ML estimates (not calculations).

[ML-DFT-HSE06] AgGaO2 [R-3m], Mg substitutional on Ga (remark: further charges may be stable): (-/0) CTL above the VBM = 0.00 eV